AuGaSiO<sub>5</sub> (space group Pnma) by ML-DFT (r2SCAN) => mean electron mass 2.43 m_e
Sr4MgNiGe4O14 (space group P21/m) by ML-r2SCAN+U => mean electron mass 0.44 m_e
K<sub>3</sub>RaTaW<sub>3</sub>S<sub>3</sub>O<sub>9</sub> (space group C2/m) by ML-DFT (r2SCAN) => mean electron mass 1.28 m_e
CsKAl<sub>6</sub>O<sub>4</sub>N<sub>4</sub> (space group C222) by ML-DFT (r2SCAN) => mean electron mass 0.47 m_e
Pb<sub>2</sub>Lu<sub>2</sub>O<sub>7</sub> (space group Fd-3m) by ML-HSE06 with spin-orbit coupling where it matters, over all directions => mean electron mass 0.32 m_e
LiLaUS<sub>4</sub> (space group Imma) by ML-r2SCAN+rVV10 => mean electron mass 5.1 m_e
Ca3Al2O6 (space group R3) by ML-DFT (r2SCAN) => mean electron mass 0.48 m_e
La<sub>2</sub>Al<sub>3</sub>MoW<sub>2</sub>Cl<sub>2</sub>O<sub>12</sub> (space group P1) by ML-r2SCAN+U => mean electron mass 7.0 m_e